Estimated by a model fitted to DFT

We ran estimated HSE06 on a lithium atom at an interstitial site beside iron at an aluminum site in α-Al2O3 and found that its binding energy with pair and constituents neutral is 4.64 eV.
We ran surrogate hybrid DFT (HSE06) on interstitial Be next to interstitial vanadium (V, which isn't a vacancy) in wurtzite GaN [P63mc] and found that its binding energy (positive if they attract) (Be_i(+2) + vanadium_i(+1) → Be_i–vanadium_i(+3)) is -0.47 eV.
When Ta substituting for Zr paired with the Zr vacancy in Hf0.5Zr0.5O2 in hafnia's polar orthorhombic form, with Hf and Zr in alternate (001) planes is calculated with ML-predicted HSE06 (remark: shallow levels aren't counted), the 0/-1 thermodynamic level below the CBM is 3.87 eV.
We ran surrogate hybrid DFT (HSE06) on a defect pair of a vanadium-for-Si substitution and an In-for-C substitution in 4H-silicon carbide [P63mc, No. 186] and found that its E_bind for (In_C-vanadium_Si)^{-1} from In_C^{-1} + vanadium_Si^{0} (energy released on pairing) is 0.94 eV.